{"compound": "Al7CrO12", "space_group": "R-3", "system": "(01-12) surface", "method": "ML-r2SCAN", "valence band maximum below the vacuum level [eV]": 5.8}